These calculated values have been blurred a little, so none is exact.

When the Si–vacancy complex (SiHf–VHf) in baddeleyite-type HfO2 (remark: the host may rearrange around Si_Hf–v_Hf(0); Si_Hf–v_Hf can rearrange into a lower defect) is treated with approximate HSE06 hybrid DFT, the transition level above valence band (0/-3) is 1.38 eV.
Approximate r2SCAN meta-GGA transition level above valence band (+1/0) for the Al–Al complex (AlIn–AlIn) in bixbyite In2O3 (#206): about -0.71 eV.
Checked the approximate r2SCAN meta-GGA transition level above valence band (-1/-2) for a missing O atom (VO) in Si2N2O (#36) and got about 5.30 eV.
Note on Mg on Si's site next to a vacancy of Si in 4H-SiC (P63mc) (remark: Mg_Si–v_Si(-1) can rearrange into a lower defect; the host may rearrange around Mg_Si–v_Si(-1); Mg_Si–v_Si(-2) can rearrange into a lower defect; Mg_Si–v_Si can rearrange into a lower defect): transition level above valence band (-1/-2) with approximate HSE06 hybrid DFT is 1.33 eV.
With the approximate HSE06 hybrid DFT functional, the transition level above valence band (+1/0) for the B–vacancy complex (BAl–VAl) in 2H-AlN (remark: B_Al–v_Al can rearrange into a lower defect) works out to 1.0 eV.
Based on approximate PBE0, the transition level above valence band (+3/+2) for the N–Sc complex (NO–ScHf) in monoclinic HfO2 (remark: N_O–Sc_Hf(+3) has rearranged away from the named sites) is estimated at about 1.95 eV.
Entry for the vacancy–vacancy complex (VC–VC) in zinc-blende SiC: approximate r2SCAN meta-GGA transition level above valence band (+3/+2) = 0.49 eV.
As for the Mg–Sn complex (MgHf–SnHf) in monoclinic HfO2 (#14) (remark: the host may rearrange around Mg_Hf–Sn_Hf(+1); a lower state of Mg_Hf–Sn_Hf(+1) may be missing), the transition level above valence band (+1/0) with approximate PBE0 comes out at about 1.37 eV.
With approximate HSE06 hybrid DFT, the transition level above valence band (0/-1) for interstitial O next to interstitial O in β-Si3N4 (P63/m) (remark: O_i–O_i can rearrange into a lower defect) is about 1.81 eV.
Using approximate r2SCAN meta-GGA, we find that the transition level above valence band (0/-2) for the Ga–Sc complex (GaZr–ScZr) in baddeleyite (ZrO2) (remark: the host may rearrange around Ga_Zr–Sc_Zr(0)) is about 0.9 eV.
The approximate r2SCAN meta-GGA transition level above valence band (+2/+1) for the Mn–O complex (MnGa–ON) in α-GaN is 0.6 eV.
For Al on Zn's site next to Cl on Te's site in ZnTe (F-43m) (remark: the host may rearrange around Al_Zn–Cl_Te(0); Al_Zn–Cl_Te(-2) can rearrange into a lower defect; the host may rearrange around Al_Zn–Cl_Te(-2); Al_Zn–Cl_Te can rearrange into a lower defect), the transition level above valence band (0/-2) expected from approximate HSE06 hybrid DFT is 2.1 eV.
Within approximate PBE0, the transition level above valence band (+6/+3) for the C–vacancy complex (CO–VO) in ordered Hf0.5Zr0.5O2 (#7, ordered alloy) (remark: the host may rearrange around C_O–v_O(+6); C_O–v_O(+6) may not be converged) comes to about 2.8 eV.
Based on approximate HSE06 hybrid DFT, the transition level above valence band (+1/-1) for the P–Sn complex (PC–SnC) in C (#227) (remark: P_C–Sn_C(-1) may not be converged) is estimated at about 3.9 eV.
The predicted transition level above valence band (+1/0) for the Ga–H complex (Ga_Si–H_i) in α-quartz SiO2 (#154), using approximate HSE06 hybrid DFT, is about 0.27 eV.
For reference, the approximate PBE0 transition level above valence band (+2/+1) for Mg on In's site next to a vacancy of O in bixbyite In2O3 (Ia-3) is about 0.6 eV.
